Surrogate-model predictions

At the estimated r2SCAN+rVV10 level, R32 Ni3Se2(10-11) on Pnma Pt2Ge3(100) shows a work of separation per unit area of 1.63 J/m².

At the estimated r2SCAN+rVV10 level, tetragonal Sn(110) covered by hexagonal Ta₃AlC₂(0001) shows a work of separation per unit area of 3.13 J/m².

At the estimated r2SCAN+rVV10 level, monoclinic NbSe₃(001) covered by tetragonal Fe₂B(001) shows a work of separation per unit area of 2.18 J/m².

According to estimated r2SCAN+rVV10, R-3m Bi4Se3(0001) on P-3m1 Ti2O(01-11) has a work of separation per unit area of 2 J/m².

According to estimated r2SCAN+rVV10, CoSi₂(110) with an Al(001) overlayer (remark: this method has passed no lab check, and failed one on pairs that react) has an interface separation energy of 2.72 J/m².

According to estimated r2SCAN+rVV10, trigonal HfS₂(0001) covered by hexagonal Zr(101̄1) (remark: this method failed a lab check: work of separation) has a work of separation per unit area of 2.35 J/m².

At the estimated r2SCAN+rVV10 level, rhombohedral BaTiO₃(112̄0) covered by cubic Ca₃SnO(110) shows a work of separation per unit area of 1.03 J/m².

According to estimated r2SCAN+rVV10, rhombohedral NiS(022̄1) covered by cubic FeCo(110) has a work of separation per unit area of 2.8 J/m².

At the estimated r2SCAN+rVV10 level, tetragonal MnIr(112) covered by rhombohedral LaCuO₃(101̄4) shows a work of separation per unit area of 3.51 J/m².

At the estimated r2SCAN+rVV10 level, tetragonal YSi₂(101) covered by fcc Cu(111) shows a work of separation per unit area of 2.4 J/m².

At the estimated r2SCAN+rVV10 level, Na(110) on Ta2Si(112) (CuAl2 structure) (remark: this method has passed no lab check, and failed one on pairs that react) shows an interface separation energy of 1.39 J/m².

According to estimated r2SCAN+rVV10, tetragonal Y₂BiO₂(103) covered by cubic FeRh(100) has a work of separation per unit area of 2.25 J/m².

At the estimated r2SCAN+rVV10 level, NaTaO₃(001) with a Cd(0001) overlayer (remark: this method failed a lab check: a work of adhesion's change between two substrates) shows an interface separation energy of 0.45 J/m².

At the estimated r2SCAN+rVV10 level, YAlO₃(100) with a Ca(001) overlayer (remark: this method failed a lab check: a work of adhesion's change between two substrates) shows an interface separation energy of 1.22 J/m².

According to estimated r2SCAN+rVV10, orthorhombic RbO(011) covered by layered LiNbO₂(0001) has a work of separation per unit area of 1.06 J/m².

At the estimated r2SCAN+rVV10 level, orthorhombic Co₂Si(100) covered by α-Ga(001) shows a work of separation per unit area of 3.86 J/m².

At the estimated r2SCAN+rVV10 level, hexagonal AuSn(101̄0) covered by L21 Co₂FeAl(111) shows a work of separation per unit area of 2.81 J/m².

At the estimated r2SCAN+rVV10 level, VB(101) with an AgMg(110) overlayer (remark: this method has passed no lab check, and failed one on pairs that react) shows an interface separation energy of 2.46 J/m².

According to estimated r2SCAN+rVV10, Im-3m Fe(110) on I4/mcm Fe2B(101) has a work of separation per unit area of 4.37 J/m².

At the estimated r2SCAN+rVV10 level, Pnma Sr2Ge(001) on P-3m1 La2O2S(01-11) shows a work of separation per unit area of 0.64 J/m².

At the estimated r2SCAN+rVV10 level, hexagonal YGa₂(0001) covered by tetragonal CoPt(100) shows a work of separation per unit area of 4.21 J/m².

At the estimated r2SCAN+rVV10 level, tetragonal Si₃Ge(110) [diamond structure (100)] covered by zinc-blende BeTe(100) shows a work of separation per unit area of 2.49 J/m².

At the estimated r2SCAN+rVV10 level, trigonal TiTe₂(0001) covered by FeB-type ZrGe(001) shows a work of separation per unit area of 0.84 J/m².

According to estimated r2SCAN+rVV10, tetragonal W₂B(211) covered by rock-salt TbAs(100) has a work of separation per unit area of 2.56 J/m².